A fitted model's guesses for known or invented materials (not first-principles results)

| Formula | Theory | Remark | Young's modulus of elasticity [GPa] |
|---|---|---|---|
| amorphous Si84Ba6B5La5 oxynitride with 48% N | ML-r2SCAN+rVV10 | a learned potential made the glass | 122 |
| a-As56Se24In14P6 | ML-r2SCAN+rVV10 | a learned potential made the glass | 31.0 |
| a-Si–H (50 at.% Si and 50 at.% H, 1.650 g/cc) | ML-r2SCAN+rVV10 | a learned potential made the glass | 38.1 |
| a-Sc2O3-La2O3-Y2O3 (32 mol% La2O3 and 8 mol% Y2O3, balance Sc2O3) | ML-r2SCAN+rVV10 | a learned potential made the glass | 111 |
| a-Se81Cr19 | ML-r2SCAN+rVV10 | a learned potential made the glass | 18.2 |
| Mo53W33B14 metallic glass | ML-r2SCAN | a learned potential made the glass; the modulus is about 15% above a fully relaxed glass's | 214 |
| a-Al2O3-HfO2-TiO2 (40.8 mol% Al2O3 and 14.1 mol% TiO2, balance HfO2) | ML-r2SCAN+rVV10 | a learned potential made the glass | 152 |
| a-Si0.76Ta0.24O1.27N0.57 | ML-r2SCAN+rVV10 | a learned potential made the glass | 110 |